Estimated by a model fitted to DFT

crystal & space group & case & functional & remark & result \\
\hline
monoclinic hafnium oxide & P2$_1$/c & $\mathrm{Cu_{i}}$-$\mathrm{Be_{Hf}}$ pair & estimated HSE & shallow levels aren't counted & charge-state transition level (-/3-) referenced to the VBM 5.4 eV \\
4H-SiC & P63mc & B on Si's site next to interstitial F & ML-estimated HSE & shallow levels aren't counted & charge-state transition level (0/2-) referenced to the VBM 2.16 eV \\
monoclinic zirconia & P2$_1$/c & $\mathrm{C_{Zr}}$-$\mathrm{C_{O}}$ pair & ML-HSE & shallow levels aren't counted & charge-state transition level (4+/2+) referenced to the VBM 2.72 eV \\
β-Ga2O3 & C2/m & As on O's site next to Mn on Ga's site & ML-HSE & shallow levels aren't counted & charge-state transition level (5+/4+) referenced to the VBM 0.74 eV \\
h-boron nitride & P6$_3$/mmc & $\mathrm{Na_{B}}$-$\mathrm{Cd_{B}}$ pair & ML-predicted HSE & shallow levels aren't counted & charge-state transition level (0/-) referenced to the VBM 1.85 eV \\
cubic yttrium oxide & - & $\mathrm{Zn_{Y}}$-$\mathrm{Nb_{Y}}$ pair & ML-HSE & shallow levels aren't counted & charge-state transition level (-/3-) referenced to the VBM 5.26 eV \\
α-quartz silica & - & $\mathrm{Cd_{Si}}$-$\mathrm{As_{Si}}$ pair & ML-predicted HSE & shallow levels aren't counted & charge-state transition level (-/3-) referenced to the VBM 6.23 eV \\
IGZO (InGaZnO$_4$) & P2/m & $\mathrm{V_{Zn}}$-$\mathrm{Ag_{Zn}}$ pair, ordered arrangement of the alloy atoms & ML-HSE & shallow levels aren't counted & charge-state transition level (0/2-) referenced to the VBM 1.54 eV \\
cadmium telluride (CdTe) & - & $\mathrm{V_{Te}}$-$\mathrm{Mg_{Cd}}$ pair & ML-predicted HSE & shallow levels aren't counted & charge-state transition level (2+/0) referenced to the VBM 1.09 eV \\
silicon (Si) & - & $\mathrm{Fe_{i}}$-$\mathrm{Be_{i}}$ pair & ML-HSE & shallow levels aren't counted & charge-state transition level (2+/+) referenced to the VBM 0.02 eV \\
ordered Hf$_{0.5}$Zr$_{0.5}$O$_2$ & Pc & $\mathrm{Fe_{Hf}}$-$\mathrm{F_{O}}$ pair, ordered arrangement of the alloy atoms & surrogate HSE & shallow levels aren't counted & charge-state transition level (+/0) referenced to the VBM 0.86 eV \\
θ-Al2O3 & C2/m & N on O's site next to S on O's site & surrogate HSE & shallow levels aren't counted & charge-state transition level (+/0) referenced to the VBM 2.79 eV \\